Machine-learning estimates, not calculations

crystal, symmetry, system, functional, remark, result
HfZrO4, Pc, "I in interstitial configuration carrying total charge +3, ordered ferroelectric", estimated r2SCAN, -, migration barrier 1.56 eV
silicon, -, Ga on Si's site next to Se on Si's site, ML-estimated HSE06, -, binding energy (attraction positive) for Ga_Si(-1) + Se_Si(+1) → Ga_Si–Se_Si(0) 0.99 eV
La2O3, P-3m1, "Zr migration by the interstitial mechanism, hexagonal, charge +2", estimated HSE06, -, activation energy for migration 1.44 eV
cubic BAs, -, O_As-P_As pair, ML-HSE06, -, binding energy for E_F pinned at the valence band's top 0.15 eV
rutile GeO2, -, hafnium on the germanium site next to substitutional selenium on the oxygen sublattice, estimated HSE06, -, fixed-charge binding energy for Hf_Ge(0) + Se_O(0) → Hf_Ge–Se_O(0) -0.21 eV
monoclinic ZrO2, P21/c, nearest-neighbour pair of Hf occupying one Zr site and Fe substituting for Zr, ML-estimated HSE06, -, binding energy (positive if they attract) (between neutral defects) 0.03 eV
ZrSiO4, -, "Br_i^-1, zircon-type", estimated HSE06, -, migration barrier 0.19 eV
orthorhombic YF3, -, "Ga atom at an interstitial site, q = +1", estimated r2SCAN, -, hopping barrier for long-range diffusion 0.88 eV
monoclinic HfO2, -, complex of La in place of one Hf atom and a N interstitial, ML-predicted HSE06, shallow levels aren't counted, transition level above valence band (+1/0) 2.13 eV
zircon-type HfSiO4, -, interstitial H next to interstitial N, estimated HSE06, -, binding energy (positive if they attract) (H_i(+1) + N_i(+3) → H_i–N_i(+4)) -0.82 eV
α-Al2O3, -, "extra, interstitial aluminum atom next to an extra, interstitial oxygen atom", estimated HSE06, -, pair binding energy (Al_i(+1) + O_i(-2) → Al_i–O_i(-1)) 1.94 eV
h-BN, -, Fe interstitial and the Hf_B substitutional defect on neighbouring sites, ML-estimated HSE06, -, fixed-charge binding energy for Hf_B(+1) + Fe_i(0) → Hf_B–Fe_i(+1) 1.12 eV